{"compound": "P21/c La2SiO5(10-1) on Imma Zn2SnO4(010) [spinel (110)]", "method": "ML-r2SCAN+rVV10 with HSE06 band edges", "valence band discontinuity ΔE_v (positive if higher in La₂SiO₅) [eV]": -0.5}
{"compound": "CuGaSe₂(110) (I-42d) covered by AlInN₂(100) (Pmc2₁) [wurtzite (11-20)]", "method": "ML-r2SCAN+rVV10 with HSE06 band edges", "valence band discontinuity ΔE_v (positive if higher in AlInN₂) [eV]": -1.1}
{"compound": "Si₃Ge(112) (P-4m2) [diamond structure (110)] covered by Sr₃Sn₂O₇(100) (Cmcm)", "method": "ML-r2SCAN+rVV10 with HSE06 band edges", "valence band discontinuity ΔE_v (positive if higher in Sr₃Sn₂O₇) [eV]": -3.5}
{"compound": "Pnnm FeP2(010) on Fd-3m ZnGa2O4(111), fit 3", "method": "ML-r2SCAN+rVV10 with HSE06 band edges", "valence band discontinuity ΔE_v (positive if higher in FeP₂) [eV]": 1.8}